# Neural-network predictions for real and hypothetical materials (not first-principles results)

ML-r²SCAN+rVV10 predicts that La2Te4OS (space group Amm2) has a vibrational free energy F_vib at T = 600 K of -192 meV/atom. ML-r²SCAN+U predicts that Y3Fe3O8 (space group Cmc2_1) has an energy change from FM to the most stable non-FM ordering of -78 meV per magnetic atom. ML-r²SCAN+rVV10 gives non-crystalline 59.5In2O3·27.6ZrO2·12.9Ta2O5 (remark: a learned potential made the glass) a mean bond length ⟨d⟩ of 2.13 Å. ML-r²SCAN+rVV10 predicts that NaTlS (space group Pnma) has a cohesive energy per atom with spin-orbit coupling (SOC) of 2.8 eV/atom. ML-r2SCAN meta-GGA predicts that Rb2Ca(CO3)2 (space group C2/m) has a m_h* (DOS) of 5 m_0. ML-r2SCAN meta-GGA predicts that Sr3UN4 (space group Fmm2) has a m_h* (DOS) of 3.0 m_0. ML-r2SCAN meta-GGA predicts that NiGa2Al6 (space group P-62m) has a plasmonic figure of merit −ε′/ε″ at 633 nm of 0.3. ML-r2SCAN meta-GGA gives Ba4Au2Ag5 (space group Imma) an unscreened Drude plasma energy of 3.2 eV. ML-r2SCAN meta-GGA gives Na(H2SeO4)(HSeO4) (space group P21/c) an estimated bandgap volume deformation potential α_V of -0.6 eV. ML-r2SCAN meta-GGA predicts that La4SnSi (space group P21/m) has a density of states at the Fermi energy including spin-orbit interaction of 0.8 per eV per atom. ML-r2SCAN meta-GGA gives Ca2Pt3O8 (space group C2/m) an elastic constant C11 of 172 GPa. ML-r2SCAN meta-GGA predicts that La9Co22O47 (space group Pmc2_1) has a non-SOC r2SCAN band gap of 0.6 eV.